1. tetragonal TiBa2O4 (I4/mmm), barium vacancy (V_Ba) diffusion, ion charge: 2, path: the easiest: ML-HSE06 on a learned potential's paths barrier height for migration 1.97 eV
2. (H3O)Cd(HCl)BrClF (C2/m): ML-r2SCAN+rVV10 estimated band gap 3.67 eV
3. Cs2Au5In8 (P-3m1): ML-r²SCAN shear elastic modulus 12.4 GPa
4. triclinic SnAl3ZnP5(-112) surface (P1): ML-r²SCAN surface energy σ 0.95 J/m²
5. triclinic PdMoNbLa4(001) surface (P1): an ML model of the study of adsorption in HSE06 (starting from r2SCAN's structures) HSE06 adsorption energy of NH3 -0.71 eV
6. SiSnBaON glass (29.3 at.% Si, 5.6 at.% Sn, 4.8 at.% Ba, 32 at.% O and 28.4 at.% N): ML-r2SCAN+rVV10 (remark: a learned potential made the glass) material density 3.72 g/cm^3
7. amorphous Ta68Zr26Co6 oxide: ML-r2SCAN with HSE06's shift (remark: a learned potential made the glass; this method failed a lab check) estimated Tauc bandgap Eg 4.65 eV
8. cubic RuGe2(110) surface (Fm-3m): ML-r²SCAN electron work function 4.64 eV